Calculated results with some random noise added

[approximate HSE06] Hf0.5Zr0.5O2 in hafnia's polar orthorhombic form, with Hf and Zr in alternate (001) planes, first-neighbour pair formed by a single Sc atom replacing Hf and Si on the Hf sublattice (remark: some electrons of Sc_Hf–Si_Hf(-2) may be the host's own; some electrons of Sc_Hf–Si_Hf(-3) may be the host's own): transition level above valence band (-2/-3) = 4.92 eV
[approximate HSE06] zinc-blende InP, single Mg atom replacing In paired with the P-on-In substitution at nearest-neighbour distance: +1/0 level relative to the VBM = 1.03 eV
[approximate HSE06] hafnon (HfSiO4), substitutional phosphorus on the silicon sublattice beside phosphorus on the silicon site: transition level above valence band (0/-2) = 5.44 eV
[approximate HSE06] monoclinic Ga2O3, S in place of one O atom paired with Zn on the Ga site: transition level above valence band (+1/-1) = 1.93 eV